Surrogate-model predictions

1. ZrO2, interstitial Cr atoms in the 0 charge state, monoclinic: surrogate r2SCAN migration barrier 2.48 eV